| Formula | Method | Remark | Unrelaxed work of separation [J/m^2] |
|---|---|---|---|
| a-HfO2 with a crystalline Ir3Hf overlayer, with 4.5 O/nm² at the interface | ML-r2SCAN | a learned potential made the glass | 3.8 |
| a-Al2O3 with a crystalline NbTiN2 overlayer | ML-r2SCAN | a learned potential made the glass | 1.3 |